Machine-learned estimates follow: all values approximate what the named method would give, and none is a calculation or measurement. Some random noise has been added.

Turning to Pd on Cd's site next to interstitial Pd in zinc-blende CdTe (F-43m), the ML-hybrid DFT (HSE06) binding energy of the complex (positive if bound) for neutral pair from neutral constituents amounts to 1.05 eV.
When As on Sn's site next to Ta on Sn's site in rutile SnO2 (P42/mnm) is treated with ML-hybrid DFT (HSE06), the binding energy E_b (neutral pair from neutral constituents, isolated defects minus complex) is about 0.1 eV.
As for Ag replacing B complexed with Si replacing N (Ag_B–Si_N) in zinc-blende boron nitride, the binding energy (positive if they attract) (between neutral defects) with ML-hybrid DFT (HSE06) comes out at 3.33 eV.
What does ML-hybrid DFT (HSE06) give for the pairing energy (positive = bound) for neutral pair from neutral constituents of a complex of interstitial hydrogen and interstitial vanadium in hafnon (hafnium silicate)? 0.7 eV.
What does ML-hybrid DFT (HSE06) give for the binding energy (neutral pair from neutral constituents, isolated defects minus complex) of the complex formed by O-site C and La-site Ga (CO–GaLa) in hexagonal lanthanum oxide (P-3m1)? 0.6 eV.
